At the ML-DFT (r2SCAN) level, a-Si0.79Sr0.16La0.05O1.25N0.37 (remark: a learned potential made the glass) shows an estimated E_g (with band tails) of 3.52 eV.
According to ML-DFT (r2SCAN), a-Al2O3–Ta2O5–SiO2 (34.6 mol% Al2O3, 22.8 mol% Ta2O5, 42.5 mol% SiO2) (remark: a learned potential made the glass) has an estimated E_g (with band tails) of 3.79 eV.